# Output of a DFT surrogate for possibly hypothetical materials

Within ML-r²SCAN shifted to the HSE06 gap, Mg2Sc6Si3SnN12 in P2/m is found to have an optical absorption edge at 1 μm⁻¹ (direct transitions only) of 2.3 eV.
MgHgCd2S4 in I-42m was studied in ML-r2SCAN meta-GGA, where its max. phononic bandgap width equals 51 cm⁻¹.
Zr2W3Re in P-62m was studied in ML-r2SCAN meta-GGA, where its net magnetization equals 0.00 μ_B/atom.
the Zr5Ge3/GaSb(100) metal-semiconductor junction was studied in ML-r²SCAN with HSE06 band edges (remark: this method failed a lab check), where its φBp equals 0.2 eV.
Within ML-r²SCAN+rVV10, Ga(010) deposited on corundum-type Al2O3(11−20) (remark: this method failed a lab check) is found to have an adhesion energy Wad (capped at twice the metal's surface energy) of 0.9 J m-2.
K3SrAl2Ag2F16 in P-1 was studied in ML-r2SCAN meta-GGA, where its cohesive energy Ec equals 4.2 eV atom⁻¹.
Within ML-r²SCAN+rVV10 with HSE06 band edges, SrTa2O6(100) (Pnma)/ZnGa2S4(100) (I-4) is found to have a conduction band offset Ec(SrTa2O6) − Ec(ZnGa2S4) of -0.1 eV.
Hf2NbTe2 in I4/mmm was studied in ML-r²SCAN+rVV10, where its max. plasma freq. equals 4.1 eV.
MgAu5Te in P4/mmm was studied in ML-r2SCAN meta-GGA (remark: probably metallic, and in good metals electrons carry most of the heat), where its minimum lattice thermal conductivity κ_min equals 0.41 W/(m·K).
Within ML-r²SCAN+rVV10, La2SbTe2 in Ibam is found to have a max. plasma freq. of 3.7 eV.
ScAg4Al in Cmmm was studied in ML-r2SCAN meta-GGA, where its product of bulk resistivity and mean free path (ρ0λ) along the optimal axis equals 14 ×10⁻¹⁶ Ω m².
Within ML-HSE06 + SOC, AlAs0.9375P0.0625/MgSe on AlP(001) is found to have an estimated energy gap of AlAs0.9375P0.0625 of 1.7 eV.
Within ML-r2SCAN meta-GGA, BeAsSe in R32 is found to have a C13 of 30 GPa.
PbPdZn4 in Cmcm was studied in ML-r2SCAN meta-GGA, where its Im ε_inter at ħω = 1.25 eV equals 44.
Within ML-r2SCAN meta-GGA, ordered MgSe0.75S0.25 in R3m is found to have a max. coupling kt² of 1.8 %.
Within ML-r²SCAN+rVV10, NdOCl(001) (P4/nmm)/Rb2CaH4(001) (I4/mmm) is found to have a shortest nearest-neighbor distance across the interface of 3.3 Å.
Rb2HfMoTe6 in Fm-3m was studied in ML-r²SCAN+rVV10, where its net magnetization equals 0.00 μ_B/atom.
Within ML-r²SCAN+rVV10, Ni2MnTe3 in P2_1/m is found to have a cohesive energy Ec of 3.8 eV atom⁻¹.
Within ML-PBEsol+U, Nb2InNi2AgF9 in Ima2 is found to have a highest polar longitudinal optical phonon frequency of 580 cm⁻¹.
ZnB2S4 in I-4 was studied in ML-r2SCAN meta-GGA, where its ZPE equals 68 meV atom⁻¹.
Y2Ga2GeSi in Amm2 was studied in ML-r2SCAN meta-GGA, where its average elastic wave velocity vm equals 3.3 km s⁻¹.
Within ML-r²SCAN+rVV10, Li2Ba2BiSb in P4mm is found to have an E_coh with spin-orbit coupling of 3.1 eV atom⁻¹.
Ca2Pt2GaP in P-4 was studied in ML-r2SCAN meta-GGA, where its interband ε2 averaged over 800–2500 nm equals 19.
SrPdScSe3 in Cmcm was studied in ML-r2SCAN meta-GGA, where its vibrational free energy at 50 K equals 24 meV atom⁻¹.